Estimates from a network trained on simulations:

Ba6Mg2RuIr3O18 [P3m1] was studied in ML-r2SCAN meta-GGA, where its formation enthalpy equals -2.2 eV atom⁻¹.